Output of a DFT surrogate for possibly hypothetical materials (not first-principles results):

Task: estimate the ML-HSE result for the (001) surface of Nd2(SO4)3 (C2/c) (from the bulk band edges) (remark: 4f levels left out).
Answer: electron affinity 1.83 eV

Task: estimate the ML-r²SCAN result for the (10-10) surface of YCuO2 (P63/mmc) (from the bulk band edges).
Answer: electron affinity 2.16 eV